A fitted model's guesses for materials that may not exist (not first-principles results).

formula  functional  ideal work of separation (unrelaxed) [J m⁻²]
Au(100)–1L HfS₂ interface  ML-r²SCAN+rVV10  0.63
graphite–1L BiOI interface  ML-r²SCAN+rVV10  0.26
ZrTe₂–1L TiS₃ interface  ML-r²SCAN+rVV10  0.28
VSe₂–1L SnSe₂ interface  ML-r²SCAN+rVV10  0.25
Pb(111)–1L PtTe₂ interface  ML-r²SCAN+rVV10  0.53
Re(0001)–1L GaSe interface  ML-r²SCAN+rVV10  1.00
W(111)–1L PbI₂ interface  ML-r²SCAN+rVV10  0.71
Cu₃Au(111)–1L MoSSe (Se side down) interface  ML-r²SCAN+rVV10  0.75
Bi(01-12)–1L PdS₂ interface  ML-r²SCAN+rVV10  0.37
In(101)–1L ZrS₂ interface  ML-r²SCAN+rVV10  0.57
Mg(10-10)–1L GeS interface  ML-r²SCAN+rVV10  0.78
monolayer WS2 on In(101)  ML-r²SCAN+rVV10  0.40
Ru(10-10)–1L InSe interface  ML-r²SCAN+rVV10  3.72
Ni(111)–1L WSSe (S side down) interface  ML-r²SCAN+rVV10  1.26
monolayer WSi2N4 on graphite  ML-r²SCAN+rVV10  0.35
Al(110)–1L α-In₂Se₃ (octahedral In down) interface  ML-r²SCAN+rVV10  1.70
monolayer ZrS3 on Pb(111)  ML-r²SCAN+rVV10  0.42
Ru(10-10)–1L MoSSe (S side down) interface  ML-r²SCAN+rVV10  1.81
monolayer GaTe on ZrSiTe  ML-r²SCAN+rVV10  0.24
Ca₂N–1L SnS interface  ML-r²SCAN+rVV10  2.32
AuIn₂(111)–1L WSSe (Se side down) interface  ML-r²SCAN+rVV10  0.39
monolayer SnSe2 on Pd(110)  ML-r²SCAN+rVV10  2.33
ZrTe₂–1L Bi₂Se₃ interface  ML-r²SCAN+rVV10  0.25
Sb(0001)–1L MoSSe (Se side down) interface  ML-r²SCAN+rVV10  0.24